Estimates, from a fitted model

compound | ML-estimated hardness [GPa]
CdBr2O6: 2.0
Mn2HfSi2: 9
La6Er [Pm-3m]: 0.47
Ce0.54La0.46O1.885 [Fm-3m]: 7.3
Ba0.98Ca0.02V10O15: 12
Al1.08Au0.82S0.09O0.01: 5.0
CuGdO: 6.0
SnInTe: 1.8
Ag0.25Hg0.75F: 0.8
SrN2Te6: 1.4
Ho(CaGe)2: 3.5
Sm3Rb4BS8: 2.1
BiS (bismuth monosulfide) [P-3m1]: 1.0
Pt2Cd: 3.4
ScFe13: 5.9
CoP0.06As0.94S [Pca21]: 12